Learned estimates of DFT results for known or invented materials.

Task: estimate the ML-DFT (r2SCAN) result for RhSiTe (space group P21/c).
Answer: hole effective mass m_p* 0.38 m₀

Q: What does ML-r2SCAN+U give for Li5VSi2O8 (space group P2_1)?
A: The hole effective mass m_p* is 24.3 m₀.

Q: What does ML-DFT (r2SCAN) give for BaMg(O2)2 (space group P-1)?
A: The hole effective mass m_p* is 2.97 m₀.

Task: estimate the ML-DFT (r2SCAN) result for AgAlTi2O6 (space group P31m).
Answer: hole effective mass m_p* 5.4 m₀